Estimates from a network trained on simulations (not simulated directly):

53.3Al2O3-33.3SiO2-13.3La2O3 glass (mol%) / an ML model of a learned potential / density (d) 3.46 g/cm3